{"formula": "(001) Sc5RuIn4 surface", "sg": "P4/mmm", "xc": "ML-r²SCAN", "γ_surf [J/m2]": 1.3}
{"formula": "Sr2MnF6", "sg": "P-3m1", "case": "(01-11) surface", "xc": "ML-r²SCAN", "γ_surf [J/m2]": 0.5}
{"formula": "(10-2) GaIrO4 surface", "sg": "P21/c", "xc": "ML-r²SCAN", "γ_surf [J/m2]": 1.5}
{"formula": "(20-1) KV2Se4 surface", "sg": "C2/m", "xc": "ML-r²SCAN", "γ_surf [J/m2]": 0.2}
{"formula": "Au2Bi3", "sg": "P4/nmm", "case": "(101) surface", "xc": "ML-r²SCAN+D4", "γ_surf [J/m2]": 0.5}
{"formula": "(10-10) La2VIr5 surface", "sg": "P-3m1", "xc": "ML-r²SCAN+rVV10", "γ_surf [J/m2]": 2.1}
{"formula": "Ni4AgCu", "sg": "C2/m", "case": "(001) surface", "xc": "ML-r²SCAN", "γ_surf [J/m2]": 1.2}
{"formula": "(110) Eu3Al2As4 surface", "sg": "C2/c", "xc": "ML-r²SCAN+rVV10", "γ_surf [J/m2]": 0.9}
{"formula": "(010) LiZnAsO4 surface", "sg": "Cmcm", "xc": "ML-r²SCAN+rVV10", "γ_surf [J/m2]": 0.8}
{"formula": "Al2HfTi5N9H2", "sg": "Fmmm", "case": "(010) surface", "xc": "ML-r²SCAN", "γ_surf [J/m2]": 1.2}
{"formula": "(001) HfVP surface", "sg": "Pnma", "xc": "ML-r²SCAN", "γ_surf [J/m2]": 2.5}
{"formula": "(100) MnGaAl2O6 surface", "sg": "Pna21", "xc": "ML-r²SCAN", "γ_surf [J/m2]": 1.4}
{"formula": "Cu3SiTe", "sg": "P213", "case": "(100) surface", "xc": "ML-r²SCAN+rVV10", "γ_surf [J/m2]": 0.6}
{"formula": "MgBPt4", "sg": "F222", "case": "(110) surface", "xc": "ML-r²SCAN+rVV10", "γ_surf [J/m2]": 1.9}
{"formula": "(101) Ta41Si23 surface", "sg": "P422", "xc": "ML-r²SCAN", "γ_surf [J/m2]": 2.5}
{"formula": "C18H18ClNO", "sg": "P-1", "case": "(100) surface", "xc": "ML-r²SCAN", "γ_surf [J/m2]": 0.0}